ML-r2SCAN+rVV10 predicts that SrGaN (Pnma) (remark: without LO-TO splitting) has a highest-frequency Γ mode without LO–TO splitting of 616 1/cm. ML-r2SCAN gives amorphous Co57B35Fe8 (remark: a learned potential made the glass) a mass density ρm of 7.8 g/cm^3. ML-r2SCAN+rVV10 predicts that rhombohedral RbDyO2 (10-14) on tetragonal CuInSe2 (110) (remark: this method failed a lab check) has a separation work of 0.6 J m-2. an ML model of the study of adsorption in HSE06+D4 (starting from r2SCAN's structures) predicts that the (001) face of Ag2RhV2S6 (P-1) has a ΔE_S* (HSE06+D4) of 0.4 eV. ML-r2SCAN gives Na7Ca2Pd (P4/nmm) a Drude plasma energy ħΩ_p of 4.5 eV. an ML model of the study of a defect (r2SCAN+rVV10, against HSE06's band edges, with one trapped carrier's self-interaction removed) gives F at the Se position in BeSe (beryllium selenide) (F-43m) (remark: further charges may be stable) a formation energy of the defect with the Fermi level at mid-gap, under growth conditions that favour it of 2.2 eV. ML-r2SCAN+U gives the S_Y–Y_S double antisite in Y2SO5 (C2/c) (charge: 0) a formation energy of a close antisite pair of 4.7 eV. ML-r2SCAN predicts that a-Co–Hf–Si (60 at.% Co, 20 at.% Hf and 20 at.% Si) (remark: a learned potential made the glass; the modulus is about 15% above a fully relaxed glass's) has a tensile modulus of 163 GPa. ML-r2SCAN gives the (110) face of AgCuAuF6 (P42nm) (from the bulk band edges) an IP of 6.9 eV. ML-r2SCAN with HSE06's shift predicts that non-crystalline P0.63Ti0.37O2.315 (remark: a learned potential made the glass; this method failed a lab check) has a predicted Tauc gap of 4.2 eV. ML-HSE06 gives Cu2CoScO5 (C2/m) an ε_inf of 5.2. ML-r2SCAN+rVV10 with HSE06 band edges predicts that cubic ZrO2 (110) on top of half-Heusler DyNiSb (100) (remark: 4f levels left out) has a valence band offset (ZrO2 relative to DyNiSb) of -4.0 eV. ML-r2SCAN+rVV10 gives monolayer BiOBr on Rh(100) an unrelaxed W_sep of 0.8 J m-2. ML-r2SCAN+U and HSE06 predicts that Sr2CoRu2O7 (P-421m) has an ε_inf of 5.7. ML-r2SCAN+rVV10 with HSE06 band edges gives zircon-type ZrSiO4 (110) with a hexagonal C (0001) overlayer (remark: this method failed a lab check) an n-type barrier height of 1.5 eV. ML-r2SCAN on a learned potential's paths predicts that Cu migration by the interstitial mechanism in Cu2Ga2TeS3 (C2) (charge: 1, path: the easiest) has an activation energy for migration of 0.1 eV.